Surrogate-model predictions

[ML-HSE06] monoclinic HfO2, P on Hf's site next to interstitial H (remark: shallow levels aren't counted): -2/-4 level, VBM-referenced = 5.31 eV